Machine-learning estimates, not calculations

silicon-I, Cu-Bi pair (Cu_i–Bi_Si); ML-estimated HSE06; pairing energy (Bi_Si^{•} + Cu_i^{•} ⇌ (Bi_Si-Cu_i)^{••}, positive = bound) -0.39 eV
polar orthorhombic hafnium oxide in Pca2_1, P-C pair (P_O–C_Hf); estimated HSE06; pairing energy (C_Hf′′ + P_O′ ⇌ (C_Hf-P_O)′′′, positive = bound) 1.66 eV
wurtzite gallium nitride, Zr-P pair (Zr_Ga–P_N); ML-HSE06; pairing energy (neutral pair from neutral constituents, positive = bound) -0.21 eV
boron nitride (BN) in F-43m, Hf-Al pair (Hf_B–Al_B); ML-HSE06; pairing energy (neutral pair from neutral constituents, positive = bound) 0.23 eV
rutile tin dioxide, Y-In pair (Y_Sn–In_Sn); ML-estimated HSE06; pairing energy (neutral pair from neutral constituents, positive = bound) 0.72 eV
monoclinic gallium oxide, Mn-Cl pair (Mn_i–Cl_O); ML-predicted HSE06; pairing energy (Cl_O^{•} + Mn_i^{•} ⇌ (Cl_O-Mn_i)^{••}, positive = bound) -0.52 eV
c-indium oxide, vacancy-La pair (V_In–La_In); estimated HSE06; pairing energy (La_In^{×} + V_In′′′ ⇌ (La_In-V_In)′′′, positive = bound) 0.45 eV
diamond (carbon), La-vacancy complex (V_C–La_C); ML-HSE06; pairing energy (La_C′ + V_C′′ ⇌ (La_C-V_C)′′′, positive = bound) 8.84 eV
alpha-Al2O3 in R-3c, Fe on Al's site next to interstitial Mn; surrogate HSE06; pairing energy (Fe_Al′ + Mn_i^{×} ⇌ (Fe_Al-Mn_i)′, positive = bound) 0.98 eV
HfZrO4 in Pc, Al on Hf's site next to Zn on Hf's site, an ordered alloy; ML-predicted HSE06; pairing energy (neutral pair from neutral constituents, positive = bound) 1.21 eV
wurtzite zinc oxide, In-C pair (In_Zn–C_O); ML-HSE06; pairing energy (EF at the VBM, positive = bound) -1.47 eV
3C-gallium phosphide, pair made of vanadium at an interstitial site and N at an interstitial site; ML-HSE06; pairing energy (N_i′ + vanadium_i^{•} ⇌ (N_i-vanadium_i)^{×}, positive = bound) 1.68 eV
MgO in Fm-3m, Hf on Mg's site next to interstitial Cu; ML-predicted HSE06; pairing energy (EF at the VBM, positive = bound) -1.85 eV
zircon-type hafnium silicate, Si-Sb pair (Si_Hf–Sb_Si); estimated HSE06; pairing energy (Sb_Si^{•} + Si_Hf^{•} ⇌ (Sb_Si-Si_Hf)^{••}, positive = bound) 0.29 eV
2H-molybdenum disulfide, F-Cu pair (F_i–Cu_i); ML-predicted HSE06; pairing energy (EF at midgap, positive = bound) 0.61 eV
beta-silicon nitride, H-P pair (H_i–P_N); surrogate HSE06; pairing energy (EF at the CBM, positive = bound) -0.38 eV
germanium-I, Be-Al pair (Be_Ge–Al_Ge); ML-HSE06; pairing energy (EF at midgap, positive = bound) -0.83 eV
monoclinic ZrO2 in P21/c, Ga on O's site next to P on Zr's site; surrogate HSE06; pairing energy (Ga_O^{•••} + P_Zr^{•} ⇌ (Ga_O-P_Zr)^{••••}, positive = bound) 1.72 eV
cubic yttrium oxide, Cu-Hf pair (Cu_i–Hf_Y); ML-estimated HSE06; pairing energy (neutral pair from neutral constituents, positive = bound) 1.18 eV
CuAu-I ordered GaInAs2, Lu-Hf pair (Lu_In–Hf_In), chemically ordered alloy; ML-estimated HSE06; pairing energy (EF at the VBM, positive = bound) 0 eV
alpha-quartz SiO2 in P3221, interstitial Cu next to interstitial K; ML-predicted HSE06; pairing energy (EF at the VBM, positive = bound) -1.35 eV
4H-silicon carbide in P6_3mc, F-Al pair (F_Si–Al_C); estimated HSE06; pairing energy (neutral pair from neutral constituents, positive = bound) 4.08 eV